amorphous Se58La42 oxynitride with 26% N
functional: ML-HSE06
remark: a learned potential made the glass
predicted E_g (with band tails): 3.6 eV